Machine-learning estimates, not calculations

ML-estimated HSE06 predicts that Ta on the Zr site next to a Cr atom at an interstitial site in monoclinic ZrO2 has an energy released by the reaction Ta_Zr(0) + Cr_i(0) → Ta_Zr–Cr_i(0) of 0.5 eV.
ML-estimated r2SCAN gives Se(O) diffusing via V(O) carrying total charge +2 in tetragonal SrTiO3 a migration barrier of 1.21 eV.
surrogate r2SCAN predicts that the interstitial Ti atom [0] in Si3N4 [P63/m] (β-phase) has a kinetic barrier to long-range diffusion of 0.66 eV.
ML-HSE06 predicts that a complex of the vanadium interstitial and the lithium interstitial in beta-Ga2O3 [C2/m, no. 12] has a binding energy (positive if they attract) (Li_i(+1) + vanadium_i(0) → Li_i–vanadium_i(+1)) of 0.26 eV.
surrogate HSE06 hybrid DFT predicts that vanadium migration by the interstitial mechanism in SiC [P63mc] (4H, charge +3) has a migration barrier of 2.84 eV.
surrogate HSE06 gives a vacancy on the Si sublattice as a nearest neighbour of Fe at an interstitial site in silicon a defect-pair binding energy for v_Si(-2) + Fe_i(0) → v_Si–Fe_i(-2) of 1.92 eV.
ML-HSE06 predicts that Ga at a Mg site beside Be replacing a Mg atom in periclase (MgO) (remark: shallow levels aren't counted) has a depth of the +1/-1 level below the CBM of 1.18 eV.
ML-predicted r2SCAN gives N on interstitial sites carrying total charge -1 in In2O3 (bixbyite) a long-range migration barrier of 1.82 eV.
estimated HSE06 predicts that a nearest-neighbor pair of an Y atom occupying an Al site and Ta on the Al site in theta-Al2O3 [C2/m] has a stabilization energy of the pair in Ta_Al(-2) + Y_Al(0) → Ta_Al–Y_Al(-2) of 0.64 eV.
ML-HSE06 predicts that Zr on La's site next to interstitial Li in hexagonal La2O3 [P-3m1] (remark: shallow levels aren't counted) has a thermodynamic +2/0 level above the valence band of 4.68 eV.
surrogate r2SCAN gives H_int in NiSi [Pnma] (orthorhombic) a kinetic barrier to long-range diffusion of 0.51 eV.
ML-HSE06 gives the nearest-neighbour configuration of one Cu atom in place of a host Hf atom and a single C atom replacing O in monoclinic HfO2 a binding energy of the complex formed via C_O(0) + Cu_Hf(-2) → C_O–Cu_Hf(-2) of 2.41 eV.
ML-predicted HSE06 gives the 1NN complex of interstitial Cl with the Ga-on-Si substitution in sinoite (Si2N2O) a defect-pair binding energy for Ga_Si(-1) + Cl_i(+1) → Ga_Si–Cl_i(0) of 1.38 eV.
ML-predicted HSE06 gives Y substituting for Ga with a single Zn atom replacing Ga as its nearest neighbour in wurtzite GaN a binding energy with pair and constituents neutral of 0.12 eV.
estimated HSE06 gives Ge on In's site next to La on In's site in zinc-blende InP [F-43m] an energy lowering upon pairing, Ge_In(+1) + La_In(0) → Ge_In–La_In(+1) of 0.12 eV.
estimated HSE06 predicts that the C_Cu-Mg_Cu pair in cuprite (Cu2O) (remark: shallow levels aren't counted) has a +1/0 thermodynamic level (from VBM) of 1.02 eV.
surrogate HSE06 gives a complex of an extra, interstitial F atom and a Li interstitial in alpha-quartz SiO2 [P3221] a complex binding energy, F_i(-1) + Li_i(+1) → F_i–Li_i(0) of 1.49 eV.
ML-DFT (r2SCAN) predicts that vanadium diffusing interstitially in rutile stannic oxide (charge state +2) has a migration barrier of 1.03 eV.
ML-HSE06 predicts that F at an O site paired with a Na interstitial in rutile TiO2 has a neutral-state association energy of -0.07 eV.
ML-HSE06 gives the first-neighbour pair formed by substitutional P on the O site and Zr occupying one Y site in cubic Y2O3 [Ia-3] (remark: shallow levels aren't counted) a ε(+2/+1) measured down from the conduction band edge of 3.29 eV.
ML-predicted HSE06 gives the Ga_Zn-Re_Zn pair in wurtzite ZnO (remark: shallow levels aren't counted) a +4/+3 thermodynamic level (from VBM) of 0.73 eV.
ML-HSE06 gives Na on Zn's site next to interstitial N in InGaZnO4 [P2/m] (an ordered alloy) (remark: shallow levels aren't counted) a E_C − ε(+1/0) of 1.37 eV.
estimated HSE06 predicts that Cu on W's site next to interstitial N in bulk 2H-WS2 has an energy gain upon Cu_W(-1) + N_i(0) → Cu_W–N_i(-1) of 1.38 eV.
surrogate HSE06 gives a Se_As substitution next to a Si_Ga substitution in zinc-blende GaAs a neutral binding energy of -0.1 eV.
ML-HSE06 gives the Be_B-P_N pair in hexagonal BN (remark: shallow levels aren't counted) a 0/-1 thermodynamic level below the CBM of 3.06 eV.
ML-estimated r2SCAN gives He_int in rock-salt TiN a migration barrier of 0.82 eV.
ML-HSE06 predicts that a complex of a cadmium atom occupying a lanthanum site and an indium atom occupying a lanthanum site in rhombohedral LaAlO3 has a charge-neutral pair binding energy of 0.13 eV.
ML-estimated HSE06 predicts that Re on B's site next to a vacancy of B in zinc-blende BAs has a fixed-charge binding energy for Re_B(+1) + v_B(0) → Re_B–v_B(+1) of 1.45 eV.
surrogate r2SCAN gives Cr migration by the interstitial mechanism in C [Fd-3m] (diamond-cubic, charge +2) a migration barrier of 2.44 eV.
ML-r2SCAN predicts that Mn atom at an interstitial site in the +3 charge state in Ge [Fd-3m] (diamond-cubic) has a rate-limiting migration barrier of 0.69 eV.
ML-HSE06 gives the first-neighbour pair formed by the Ge_Zn substitutional defect and Be occupying one Zn site in zinc-blende ZnS a binding energy (positive if they attract) (Fermi level at mid-gap) of 0.14 eV.
ML-estimated HSE06 predicts that In at a Sn site paired with a Na atom occupying a Sn site in alpha-SnO has a binding energy (positive if they attract) (In_Sn(-1) + Na_Sn(-1) → In_Sn–Na_Sn(-2)) of -0.25 eV.